crystal & space group & method & result \\
\hline
monoclinic RuVMoO$_{6}$ & C2/c, no. 15 & ML-r2SCAN+U & T$_{ord}$ (mean field) 252 K \\
orthorhombic Sr$_{8}$Mg$_{4}$Zn$_{3}$Ga$_{16}$Ni$_{9}$ & Cmmm, no. 65 & ML-r2SCAN meta-GGA & single-crystal elastic constant C13 42 GPa \\
Ta2NpW2Mo4 & C2/m & ML-r2SCAN meta-GGA & cohesive energy including spin-orbit coupling 6.40 eV/atom \\
Lu$_{2}$Si$_{2}$O$_{7}$(110) [C2/m]/HfO$_{2}$(100) [P4$_{2}$/nmc] stack & - & ML-r2SCAN+rVV10 with HSE06 band edges & conduction band offset (film relative to the substrate) -0.07 eV \\